Machine-learning estimates, not calculations

compound & space group & system & method & remark & result \\
\hline
AlN & - & Ta in interstitial configuration with charge +1, wurtzite & ML-estimated r2SCAN & - & rate-limiting migration barrier 1.91 eV \\
2H-WS2 & P63/mmc & nearest-neighbour pair of the Hf-on-W substitution and the Ga-on-W substitution & ML-HSE06 & - & charge-conserving binding energy for Ga_W(-1) + Hf_W(-1) → Ga_W–Hf_W(-2) -0.03 eV \\
CaF2 & Fm-3m & single Li atom replacing Ca directly beside substitutional Na on the Ca site & ML-estimated HSE06 & - & binding energy evaluated at mid-gap -0.22 eV \\
rutile GeO2 & - & interstitial H next to interstitial Na & ML-HSE06 & shallow levels aren't counted & ε(+2/0) referenced to the valence band edge 3.61 eV \\
bixbyite Y2O3 & - & one Cl atom in an interstitial position as a nearest neighbour of one Cu atom in an interstitial position & surrogate HSE06 & shallow levels aren't counted & ε(+1/0) referenced to the valence band edge 2.52 eV \\
wurtzite GaN & - & Br substituting for N next to a vacant N site & ML-HSE06 & - & energy gain upon Br_N(+2) + v_N(+1) → Br_N–v_N(+3) -0.4 eV \\
InGaZnO4 & P2/m & Se on the O sublattice paired with a single F interstitial at nearest-neighbour distance, an ordered alloy & ML-estimated HSE06 & shallow levels aren't counted & transition level below conduction band (+1/-1) 1.43 eV \\
ZrO$_{2}$ & P2$_{1}$/c & vanadium diffusing interstitially, monoclinic, +5 charge state & estimated r2SCAN meta-GGA & - & migration barrier 1.97 eV \\
polar orthorhombic HfO2 & - & C on Hf's site next to W on Hf's site & estimated HSE06 & shallow levels aren't counted & depth of the +1/0 level below the CBM 2.44 eV \\
diamond cubic Si & Fd-3m & Fe interstitial beside a Bi_Si substitution & ML-predicted HSE06 & shallow levels aren't counted & energy of the +1/0 transition above the valence band top 1.05 eV \\
cubic Sc2O3 & - & complex of Hf on the Sc site and a Li_i interstitial & ML-HSE06 & shallow levels aren't counted & charge transition level (0/-1) below the conduction band minimum 0.04 eV \\
β-Si3N4 & P63/m & Si occupying one N site immediately neighbouring an interstitial Na atom & surrogate HSE06 & - & binding energy (positive if they attract) (Fermi level at the conduction band's bottom) 0.62 eV \\
SiGe, ordered as zinc blende (the real alloy is random) & - & As_Ge-V_Ge pair & estimated HSE06 & shallow levels aren't counted & E(+1/0) − E_VBM 0.16 eV \\
4H-SiC & - & P_Si substitutional defect adjacent to one Sb atom in place of a host Si atom & ML-estimated HSE06 & - & E_B (neutral) 0.15 eV \\
low quartz (SiO2) & - & substitutional C on the Si site as a nearest neighbour of the Ag_Si substitutional defect & ML-predicted HSE06 & - & energy released by the reaction Ag_Si(0) + C_Si(+1) → Ag_Si–C_Si(+1) 1.67 eV \\
cuprite Cu2O & - & interstitial W atom, q = +3 & surrogate r2SCAN & - & energy barrier for diffusion (excluding formation) 1.13 eV \\